The following values are all machine-learning estimates of the named functional's results, rather than calculations or measurements. Some random noise has been added.

Note on Sc (0001)/VB (111) (CrB structure) with 3.4e14 S atoms per square centimetre between film and substrate (remark: not checked against measurements): work of separation after relaxation with ML-r²SCAN is about 3.0 J/m2.
For the work of separation for V (110) on YOF (0001) (rhombohedral oxyfluoride structure) with 0.62 ML of H between them (remark: not checked against measurements), the ML-r²SCAN value is 0.4 J/m2.
For Ag (001) on HfSi (111) (FeB structure) with 1/3 ML of B trapped beneath the film (remark: not checked against measurements), the relaxed separation energy per unit area expected from ML-r²SCAN is about 2.00 J/m2.
Result for TiAl (101) bonded to HfO2 (101) (tetragonal zirconia structure) with a sheet density of 5.6e14 N atoms per cm² in between (remark: not checked against measurements), ML-r²SCAN level, separation energy per unit area (after relaxation, impurity kept on the side that minimizes the energy): 1.3 J/m2.
The relaxed interfacial work of separation obtained with ML-r2SCAN+rVV10 for an overlayer of Ag (111) on IrO2 (100) (rutile structure) with S at 0.60 monolayer coverage at the buried interface (remark: this method has passed no lab check, and failed one on pairs that react) is about 0.9 J/m2.
[ML-r²SCAN] The relaxed adhesion energy (work per area to split the interface, minimized over which surface keeps the impurity) for Sn (100)/MoSi-terminated Mo3Si (001) (A15 structure) with 9.5 atoms/nm² of B between film and substrate (remark: not checked against measurements) is 0.9 J/m2.
For an interface holding F impurities at 3.1e14 cm⁻² between Ca (111) and Al-terminated Ti2AlC (0001) (211 MAX structure) (remark: this method has passed no lab check, and failed one on pairs that react), we find the ML-r2SCAN+rVV10 work of separation to be about 1.5 J/m2.
Next is the interface between Tl (0001) and ZrC (001) (rock salt structure) containing O at an areal density of 7.4 nm^-2 (remark: not checked against measurements), where ML-r²SCAN puts the relaxed work of separation at 0.4 J/m2.
System: the Ir (111)/ZnGa2O4 (001) (spinel structure) interface after the addition of 5.8 C atoms per square nanometre (remark: this method failed a lab check: a work of adhesion's change between two substrates); functional: ML-r2SCAN+rVV10; relaxed work of adhesion: about 1.0 J/m2.
Within ML-r²SCAN, the relaxed work of adhesion for an interface holding S at an areal density of 9.1 nm^-2 between Pd (001) and MoO2 (100) (tugarinovite structure) (remark: not checked against measurements) comes to about 0.6 J/m2.
We consider the interface between Cu3Au (111) and AlF3 (10-10) (rhombohedral trifluoride structure) containing S at an areal density of 8.3 nm^-2 (remark: this method failed a lab check: a work of adhesion's change between two substrates), for which the ML-r2SCAN+rVV10 work of separation (relaxed, with the impurity staying on whichever surface gives the lower energy) is 0.3 J/m2.
